Values estimated by a neural network for materials that may not exist:

Calculations on Hf1 La2 O5 (Pnma) with ML-HSE06 hybrid DFT yield a high-frequency relative permittivity of 3.84.
Calculations on Ag1 Cu1 Na2 S8 Sr2 (Imm2) with ML-HSE06 hybrid DFT yield a high-frequency relative permittivity of 5.13.
Calculations on Ca1 O4 Te1 (C2221) with ML-r2SCAN meta-GGA yield an ε∞ (r2SCAN) of 3.35.
With ML-r2SCAN meta-GGA, we obtain for Ag1 K1 Se3 Zr1 (Cmcm) an ε∞ (r2SCAN) of 8.6.
With ML-r2SCAN meta-GGA, we obtain for Cl2 I2 Mg1 Na1 Rb1 (Pnma) an ε∞ (r2SCAN) of 2.72.
Calculations on As2 O5 (C2/m) with ML-r2SCAN meta-GGA yield a high-frequency relative permittivity of 3.43.
With ML-HSE06 hybrid DFT, we obtain for F12 Na6 P1 (P-1) a high-frequency relative permittivity of 1.92.
With ML-HSE06 hybrid DFT, we obtain for Al3 Cl4 F8 La1 (P3) a high-frequency relative permittivity of 2.35.